Rough figures, taken from calculations and perturbed at random.

The approximate r2SCAN with HSE06 band edges value of the Schottky barrier height for electrons for the Si (001)/TaRu interface (remark: this method failed its lab check) is about 0.5 eV.
For the ML WS2–a-LaYO3 interface (remark: a learned potential made the glass; this method failed its lab check), the approximate r2SCAN with hybrid band edges conduction band offset of LaYO3 with respect to WS2 is 3.07 eV.
Question: For the GaSb (001)/Ni2In interface (remark: this method failed its lab check), what is the Schottky barrier height for electrons in approximate r2SCAN with HSE06 band edges? Answer: about 0.18 eV.
For P4/mmm FeNi(100) on R3m GeTe(11-20) (remark: this method failed a lab check: a barrier's change between two metals on one substrate), the Schottky barrier height for electrons at the approximate r2SCAN+rVV10 with HSE06 band edges level of theory is 0.06 eV.
For P63/mmc Ti3Al(0001) on Fddd Ag2SeO4(001) (remark: this method failed a lab check: a barrier's change between two metals on one substrate), the Schottky barrier height for electrons expected from approximate r2SCAN+rVV10 with HSE06 band edges is -0.18 eV.
For a system consisting of the diamond (111)/Pt interface (remark: this method failed its lab check), the approximate r2SCAN with HSE06 band edges Schottky barrier height for electrons is about 4.7 eV.
In approximate r2SCAN+rVV10 with HSE06 band edges, the Schottky barrier height for electrons associated with Ca3BN3 (110) (P4/mmm) covered by ZrSi2 (010) (Cmcm) (remark: this method failed a lab check: a barrier's change between two metals on one substrate) is about -0.5 eV.
The Schottky barrier height for electrons obtained with approximate r2SCAN with HSE06 band edges for the Si (001)/VSi2 interface, with segregated Pt (remark: this method failed its lab check) is 0.89 eV.
In the approximate r2SCAN with HSE06 band edges description of the AlGaN2 (10-10)/NbGa3 interface (remark: this method failed its lab check), the Schottky barrier height for electrons is 1.8 eV.
Checked the approximate r2SCAN+rVV10 with HSE06 band edges Schottky barrier height for electrons for the SrO-terminated SrTiO3 (001)–Pd (001) interface and got about 1.4 eV.
The predicted Schottky barrier height for electrons for InSe (0001) (P6_3/mmc) covered by PrMg2 (111) (Fd-3m) (remark: this method failed a lab check: a barrier's change between two metals on one substrate; 4f levels left out), using approximate r2SCAN+rVV10 with HSE06 band edges, is about 0.46 eV.
In this work, the Schottky barrier height for electrons for the c-BN (001)/TaB interface (remark: this method failed its lab check) at the approximate r2SCAN with HSE06 band edges level is about 2.29 eV.
For the Schottky barrier height for electrons of the InAlP2 (001)/MgEr interface (remark: this method failed its lab check; 4f levels left out), approximate r2SCAN with HSE06 band edges yields about 0.20 eV.
Approximate r2SCAN with HSE06 band edges Schottky barrier height for electrons for the Ga2AsSb (110)/TaN interface (remark: this method failed a lab check: a barrier's change between two contacts on one III–V crystal; this method failed a lab check: a barrier's change between two nitrides or other such compounds on Si or Ge): -0.06 eV.
